Machine-learning estimates, not calculations

HoMg(110) [Pm-3m] on top of SnO2(110) [P42/mnm]; ML-estimated r²SCAN+rVV10 (remark: this method failed a lab check: work of separation); work of separation (WoS) 3.77 J/m2
Mo3B2(110) [P4/mbm] on top of BP(111)B [F-43m]; ML-estimated r²SCAN+rVV10 (remark: this method failed a lab check: work of separation); work of separation (WoS) 3.22 J/m2
Fd-3m YRh2(111) on I4/mmm BaO2(001); ML-estimated r²SCAN+rVV10 (remark: this method failed a lab check: work of separation); work of separation (WoS) 3.62 J/m2
Zr5Al3C(0001) [P63/mcm] on top of LaCu2(10-11) [P6/mmm]; ML-estimated r²SCAN+rVV10; work of separation (WoS) 2.86 J/m2
Sn(100) [I41/amd] on top of LaPd3(110) [Pm-3m]; ML-estimated r²SCAN+rVV10; work of separation (WoS) 2.57 J/m2
SrSn(010) [Cmcm] on top of Mg(10-10) [P63/mmc]; ML-estimated r²SCAN+rVV10; work of separation (WoS) 0.98 J/m2
CaNb2O6(100) [Pbcn] on top of YScO3(001) [Pnma]; ML-estimated r²SCAN+rVV10; work of separation (WoS) 1.01 J/m2
YbIn(110) [Pm-3m] on top of ZrRh3(110) [Pm-3m]; ML-estimated r²SCAN+rVV10; work of separation (WoS) 3.68 J/m2
W(100) [Pm-3n] on top of Ir2Si(100) [Pnma]; ML-estimated r²SCAN+rVV10; work of separation (WoS) 6 J/m2
SeO2(100) [P42/mbc] on top of SrCl2(111) [Fm-3m]; ML-estimated r²SCAN+rVV10; work of separation (WoS) 0.36 J/m2
Cu2ZnSnS4(100) [I-4] on top of GdTaO4(001) [P2/c]; ML-estimated r²SCAN+rVV10; work of separation (WoS) 0.89 J/m2
I41/amd Mo2N(001) on Fd-3m C(111); ML-estimated r²SCAN+rVV10 (remark: this method failed a lab check: work of separation); work of separation (WoS) 5.17 J/m2
I4/mcm Ir3Si(101) on Pm-3m TbHg(111); ML-estimated r²SCAN+rVV10; work of separation (WoS) 4.04 J/m2
NdS(100) [Fm-3m] on top of RbTbSe2(10-11) [R-3m]; ML-estimated r²SCAN+rVV10 (remark: this method failed a lab check: work of separation); work of separation (WoS) 0.58 J/m2
ZrSiS(001) [P4/nmm] on top of Fe2B(101) [I4/mcm]; ML-estimated r²SCAN+rVV10; work of separation (WoS) 1.32 J/m2
TaN(10-10) [P-6m2] on top of Cr2AlC(0001) [P63/mmc]; ML-estimated r²SCAN+rVV10; work of separation (WoS) 3.79 J/m2
BeS(110) [F-43m] on top of CoCr2O4(110) [Fd-3m]; ML-estimated r²SCAN+rVV10; work of separation (WoS) 1.62 J/m2
Fe3O4(100) [Fd-3m] on top of MnIr(110) [P4/mmm]; ML-estimated r²SCAN+rVV10; work of separation (WoS) 2.72 J/m2
Fm-3m ThGe(100) on Pnma SrCaSn(001); ML-estimated r²SCAN+rVV10 (remark: this method failed a lab check: work of separation); work of separation (WoS) 1.1 J/m2
PdGa(111) [P213] on top of Co2MnSi(111) [Fm-3m]; ML-estimated r²SCAN+rVV10; work of separation (WoS) 4.2 J/m2
Zn(0001)/rutile-structured MgF2(110) interface; ML-estimated r²SCAN+rVV10 (remark: this method failed a lab check: a work of adhesion's change between two substrates); interfacial cleavage energy 0.34 J/m2
P213 PdGa(110) on I4/mcm SrS2(112); ML-estimated r²SCAN+rVV10 (remark: this method failed a lab check: work of separation); work of separation (WoS) 0.97 J/m2
CaF2(110) [Fm-3m] on top of ScAlN2(110) [Pmc21] [wurtzite (10-10)]; ML-estimated r²SCAN+rVV10; work of separation (WoS) 1.38 J/m2
InBr(010) [Cmcm] on top of BaTe(100) [Fm-3m]; ML-estimated r²SCAN+rVV10; work of separation (WoS) 0.37 J/m2